Rough figures, taken from calculations and perturbed at random

crystal	space group	case	functional	trap level E<sub>t</sub> − E<sub>v</sub> (3+/+) [eV]
4H-silicon carbide	P6<sub>3</sub>mc	silicon antisite on the carbon site neighboring an interstitial fluorine atom	approximate HSE06 hybrid DFT	0.58